ML-r2SCAN with HSE06 band edges gives the Cs vacancy (V_Cs) in orthorhombic Cs-Au-Bi compound Cs3Au3Bi2 in #72 (remark: further charges may be stable) a (0/-1) charge transition level above the VBM of 0.10 eV. ML-DD-RSH-CAM gives C at the N position (C_N) in cubic Ca2NF in #227 (remark: further charges may be stable) a (0/-1) charge transition level above the VBM of 2.84 eV. ML-HSE06 predicts that As at the S position (As_S) in tetragonal Na2Cd3S6 (sodium cadmium sulfide) in #115 (remark: further charges may be stable) has a (0/-1) charge transition level above the VBM of 1.15 eV. ML-HSE06 predicts that Li at the Zn position (Li_Zn) in trigonal Zn3HgSb2P2 in #164 (remark: further charges may be stable) has a (0/-1) charge transition level above the VBM of 0.01 eV.